Machine-learning estimates, not calculations

Within ML-HSE06, the Zn-on-Si substitution as a nearest neighbour of Pd on the Si sublattice in silicon is found to have a Fermi-level-dependent binding energy at mid-gap of 1.72 eV.

Within estimated HSE06, Br on N's site next to Re on Ga's site in wurtzite GaN is found to have a charge-conserving binding energy for Br_N(0) + Re_Ga(0) → Br_N–Re_Ga(0) of 1.45 eV.